Compound; Theory; Remark; Result
ZrO2-ended BaZrO3(001) covered by Fe(110); ML-r2SCAN+rVV10; this method failed a lab check; W_sep 1.54 J/m^2
amorphous SiO2/HfO2 with an oxide layer of 75% Ti and 25% Ba; ML-r²SCAN; "a learned potential made the glass; this method failed a lab check; the HfO2 is largely crystalline"; ΔVt -0.495 V